amorphous Si-Y-O (cation ratio Si:Y = 86:14) by ML-r2SCAN (remark: a learned potential made the glass) → per-atom formation energy -3.02 eV per atom
AuCuLa₄ (P4/mmm) by ML-r2SCAN → plasma energy ħω_p 3.69 eV
Mn₃O₁₂V₂Y₂ (I4₁/acd) by ML-r2SCAN+U+rVV10 → modulus of rigidity 62 GPa
delafossite PtCoO₂(01-12) deposited on rhombohedral CaGa₂As₂(11-20) by ML-r2SCAN+rVV10 (remark: this method failed a lab check) → work of separation 1.51 J/m²